Ba3Fe2O7 [P-62m], (10-10) surface by ML-r2SCAN → electron work function 3.23 eV
Cs₇KLi₈Fe₈S₁₄O₂(111) slab [No. 67] by ML-r2SCAN+rVV10 → surface formation energy 0.47 J m-2
single-layer GaTe in contact with Rh(100) by ML-r2SCAN+rVV10 with HSE06 band edges (remark: this method failed a lab check) → Schottky barrier height for electrons 0.90 eV
Rb₂HgC₂(10-10) slab [No. 164] by ML-r2SCAN+rVV10 → IP 2.42 eV